Compound; Symmetry; Theory; Estimated band gap Eg [eV]
LaAlF6; R-3m; ML-HSE06; 9.4